These calculated values have been blurred a little, so none is exact

approximate HSE06 gives the S_O-C_O associate in m-hafnium oxide (remark: a level of C_O–S_O may be missing) a (0/+1) charge transition level above the VBM of 3.3 eV. approximate r²SCAN gives In migration by the vacancy mechanism in TiO2 (I41/amd) (anatase, on Ti's site, paired with a vacancy of Ti, charge -5) (remark: The guest and the vacancy have formal charges of one sign, so they may repel, and be kept together only by the definition) a migration energy along [0 1 0] of 2.16 eV.